Approximate values from a learned model for materials that may not exist:

ML-DFT-r2SCAN predicts that an AgNi/a-Al2O3 gate stack (remark: a learned potential made the glass) has a unrelaxed work of separation of 0.6 J/m².

ML-DFT-r2SCAN gives the neutral point defect V_N in Sc4Ti7CrN12 (space group P2/m) (μ_N at the N-rich limit) a formation energy of 2.5 eV.

ML-HSE06 with spin–orbit coupling gives the InAlAs (In content 93.75%)/In0.4375Ga0.5625As0.375Sb0.625 heterojunction grown on InAs0.875Sb0.125(001) (remark: this method failed a lab check) an electron barrier from the first layer into the second of 0.3 eV.

ML-r2SCAN+rVV10 predicts that amorphous Al59Bi35Te6 oxide (remark: a learned potential made the glass) has a density of 5.8 g/cm³.

ML-r2SCAN+rVV10 gives amorphous In–Ge–Zn–O (29.5 at.% In, 6.7 at.% Ge, 3.1 at.% Zn and 60.7 at.% O) (remark: a learned potential made the glass) a Young's modulus of 102 GPa.

ML-HSE06 with spin–orbit coupling gives Zn0.6875Cd0.3125Se/Zn0.75Mg0.25Se0.9375Te0.0625 on Zn0.75Cd0.25Se(001) (remark: this method failed a lab check) an electron barrier from the first layer into the second of 0.4 eV.

ML-r2SCAN+rVV10 gives AuIrF6 (space group C2/m) a hole mass of 2.9 m_e.

ML-DFT-HSE06 predicts that the (103) surface of YGaO3 (space group Pnma) (from the bulk band edges) has an ionization potential of 8.0 eV.

ML-r2SCAN+rVV10 predicts that MoTe2 monolayer on a CoSi2(111) electrode has a unrelaxed work of separation of 0.4 J/m².

ML-DFT-r2SCAN gives Ra3In4O9 (space group Cm) a shear modulus of 40 GPa.

ML-DFT-r2SCAN predicts that Be5Si3Ge2B2N12 (space group P-1) has a shear modulus of 185 GPa.

ML-HSE06 with spin–orbit coupling predicts that the In0.4375Al0.5625As0.375P0.625/In0.9375Al0.0625P0.6875Sb0.3125 heterojunction grown on InAs(001) (remark: this method failed a lab check) has a hole barrier from the first layer into the second of -0.3 eV.

ML-r2SCAN+rVV10 gives Pb2InI5 (space group I4/mcm) a mean electron effective mass of 0.4 electron masses.

ML-r2SCAN+rVV10 predicts that Rb5TlS4 (space group Pmmn) has a predicted band gap of 2.0 eV.

ML-DFT-r2SCAN predicts that MgCo6Ge6 (space group P6/mmm) has a formation energy of -0.1 eV per atom.

ML-DFT-r2SCAN predicts that Sm2ZnH2S3 (space group P63/mmc) has a bulk modulus of 77 GPa.

ML-DFT-r2SCAN gives Al12Ga8Sb6P9H15 (space group P-1) a formation energy of -0.3 eV per atom.

ML-HSE06 with spin–orbit coupling gives the Ge/AlGaAs (Al content 43.75%) heterojunction grown on Si(001) (remark: this method failed a lab check) an electron barrier from the first layer into the second of 0.1 eV.

ML-DFT-r2SCAN gives Al2Zn2Cu (112) (space group Immm) a surface energy of 0.9 J/m².

ML-DFT-HSE06 predicts that CuMg2GaS4 (space group I-42m) has a shear modulus of 26 GPa.

ML-r2SCAN+rVV10 gives C4H4AgF4N2NbO (100) (space group Cmce) a surface energy of 0.2 J/m².

ML-DFT-r2SCAN predicts that MoPo2 (space group P63/mmc) has a hole mass of 1.0 m_e.

ML-r2SCAN+rVV10 gives bcc W(110) on γ′-Cu3Al(021) (remark: this method failed a lab check) a work of separation of 4.2 J/m².

an ML model of a learned potential predicts that amorphous Si–Al–Ta–O–N (17.2 at.% Si, 11.8 at.% Al, 6.8 at.% Ta, 54.6 at.% O and 9.6 at.% N) has a density of 3.6 g/cm³.

ML-DFT-r2SCAN gives an amorphous SiO2/HfO2 gate stack with 75% Al–25% Lu oxide dipole layer (remark: a learned potential made the glass; this method failed a lab check; the HfO2 is largely crystalline) a threshold shift of 0.03 V.

ML-DFT-r2SCAN gives CsSeGa (space group P213) a predicted band gap of 1.8 eV.

ML-r2SCAN+rVV10 gives trigonal SnS2(0001) on α-MoB(001) (remark: this method failed a lab check) a work of separation of 1.4 J/m².

ML-DFT-PBEsol predicts that K2Lu2PtTiO8 (space group P21) has a formation energy of -2.5 eV per atom.

ML-DFT-r2SCAN gives Sn2BiP (102) (space group I-42d) a surface energy of 0.4 J/m².

ML-DFT-r2SCAN predicts that Sr2Ni (111) (space group Fm-3m) has a surface energy of 0.4 J/m².

ML-DFT-r2SCAN predicts that P at infinite dilution in Ag (space group P63/mmc) has a heat of solution from its element of 0.7 eV.

ML-r2SCAN+D4 predicts that HfAg7Pd5 (10-11) (space group P6/mmm) has a work function of 4.5 eV.